Machine-learning estimates, not calculations

Ac (111) grown on CuInSe2 (101) was studied in estimated r2SCAN+rVV10 (remark: this method failed a lab check: work of separation), where its work of separation equals 1.9 J/m².

Within estimated r2SCAN+rVV10, TmIn3 (100) grown on Na3Sb (0001) (remark: this method failed a lab check: work of separation) is found to have a work of separation of 0.72 J/m².

Within estimated r2SCAN+rVV10, IrGe (001) grown on SrF2 (111) (remark: this method failed a lab check: work of separation) is found to have a work of separation of 0.54 J/m².

Within estimated r2SCAN+rVV10, WP2 (010) grown on ScAlCO (01-12) (remark: this method failed a lab check: work of separation) is found to have a work of separation of 1.64 J/m².